Surrogate-model predictions

1. film of tetragonal Cu₂CdSnS₄(001) on tetragonal BaTiO₃(100): estimated r2SCAN+rVV10 separation work 0.87 J/m2
2. film of cubic Ca(110) on cubic NaCl(110): estimated r2SCAN+rVV10 (remark: this method failed a lab check: work of separation) separation work 0.75 J/m2
3. film of β-Ta₂N(10-10) on rhombohedral Al₂O₃(01-12): estimated r2SCAN+rVV10 (remark: this method failed a lab check: work of separation) separation work 2.8 J/m2
4. film of orthorhombic RuGa₂(010) on rhombohedral CsICl₂(01-12): estimated r2SCAN+rVV10 separation work 1.19 J/m2
5. film of cubic TiNiSn(100) on delafossite CuCrO₂(1-102): estimated r2SCAN+rVV10 separation work 1.47 J/m2
6. P63/mmc AlTi4N3(0001) on Fm-3m PaAs(100): estimated r2SCAN+rVV10 separation work 3.21 J/m2
7. film of fcc Pt(110) on perovskite YScO₃(001): estimated r2SCAN+rVV10 (remark: this method failed a lab check: work of separation) separation work 2.1 J/m2
8. film of hexagonal Ti₂InN(10-10) on tetragonal V₅Si₃(100): estimated r2SCAN+rVV10 separation work 2.64 J/m2
9. film of fcc Cu(100) on hexagonal WSe₂(0001): estimated r2SCAN+rVV10 (remark: this method failed a lab check: work of separation) separation work 0.94 J/m2
10. film of fcc Pt(111) on L12 Ni₃Si(100): estimated r2SCAN+rVV10 separation work 4.92 J/m2
11. Pnma NiSi(001) on P6322 CaTa4O11(10-12): estimated r2SCAN+rVV10 (remark: this method failed a lab check: work of separation) separation work 1.9 J/m2
12. P63/mmc NbSe2(0001) on P21/m MoTe2(001): estimated r2SCAN+rVV10 separation work 0.33 J/m2